ML-DFT-r2SCAN predicts that KBa(BiO$_2$)$_3$ (space group R3, rhombohedral) has a v$_m$ of 1.71 km/s.

ML-DFT-r2SCAN gives HfNb$_4$B$_6$ (space group Cmmm, orthorhombic) a v$_m$ of 5.60 km/s.

ML-r2SCAN+rVV10 predicts that PdHo2CuSe4 (space group No. 63) has a v$_m$ of 2.15 km/s.

ML-DFT-r2SCAN gives CuSrAsS$_3$ (space group P4$_3$22, tetragonal) a v$_m$ of 2.40 km/s.